All values below are estimates from a machine-learned model of what the named method would give, not calculations or measurements. Some random noise has been added.

Method: ML-predicted r2SCAN+rVV10; property: separation energy per unit area (after relaxation, impurity kept on the side that minimizes the energy); structure: the interface between Bi(0001) and PtSi(111) (MnP type) containing Cl at 2.29 monolayer coverage (remark: this method has passed no lab check, and failed one on pairs that react); value: about 1.14 J/m^2.
In the ML-predicted r²SCAN description of the Ru(0001)/B-terminated HfB2(0001) (aluminium diboride type) junction incorporating 6.7e14 atoms/cm² of Ti (remark: not checked against measurements), the relaxed adhesion energy (work per area to split the interface, minimized over which surface keeps the impurity) is 3.5 J/m^2.
The ML-predicted r²SCAN functional places the relaxed separation work (lower of the values for leaving the impurity on the film or on the substrate) for an overlayer of Al3Sc(111) on HfC(001) (rock salt type) with 4.7 atoms of C per square nanometre at the buried interface (remark: not checked against measurements) at about 2.2 J/m^2.
The value we adopt for the ML-predicted r2SCAN+rVV10 relaxed separation energy per unit area of Pt3Sn(111) on Y2Si2O7(110) (thortveitite type) with Cr at an areal density of 2.5 nm^-2 trapped beneath the film (remark: this method failed a lab check: a work of adhesion's change between two substrates) is about 1.6 J/m^2.
Modelling the Ag(001)/Ga2O3(100) (β-gallia structure) stack with Zr at 0.44 monolayer coverage between the layers (remark: this method failed a lab check: a work of adhesion's change between two substrates) with ML-predicted r2SCAN+rVV10, one finds that the interfacial work of separation is about 1.58 J/m^2.
We consider the Tl(0001)/PtCoO2(11-20) (delafossite type) junction incorporating 6.9 atoms of F per square nanometre (remark: this method has passed no lab check, and failed one on pairs that react), for which the ML-predicted r2SCAN+rVV10 relaxed film-substrate work of separation is 1.5 J/m^2.
For Ru(0001) on SrO(001) (rock salt type) with Cr at a coverage of 0.60 ML where the two meet (remark: not checked against measurements), ML-predicted r²SCAN gives the relaxed separation energy per unit area as about 1.6 J/m^2.
Our ML-predicted r²SCAN estimate of the relaxed work of separation (cost per unit area of detaching the film, with the impurity on the more favourable face) for the Nb(110)/V2C(111) (ζ-Fe2N type) boundary decorated with Zr at an areal density of 12.3 nm^-2 (remark: not checked against measurements) is about 3.1 J/m^2.
Result for ZrO2(110) (polar orthorhombic hafnia structure) covered first with 0.45 ML of Zr and then with Pd(111) (remark: this method failed a lab check: a work of adhesion's change between two substrates), ML-predicted r2SCAN+rVV10 level, relaxed adhesion energy (work per area to split the interface, minimized over which surface keeps the impurity): about 2.31 J/m^2.
For the Al3Sc(111)-on-MgF2(110) (rutile type) interface carrying 1.2e15 atoms/cm² of O (remark: not checked against measurements), the ML-predicted r²SCAN work of separation after relaxation is about 0.4 J/m^2.
The ML-predicted r2SCAN+rVV10 number for the work of separation of CaF2(111) (fluorite type) covered first with B impurities at 1.1e15 cm⁻² and then with Cu3Au(111) (remark: this method failed a lab check: a work of adhesion's change between two substrates) is about 0.3 J/m^2.
For W2C(101) (ζ-Fe2N type) coated with Zn(0001), with S at an areal density of 3.5 nm^-2 at the boundary (remark: not checked against measurements), the impurity-modified work of separation expected from ML-predicted r²SCAN is 1.11 J/m^2.
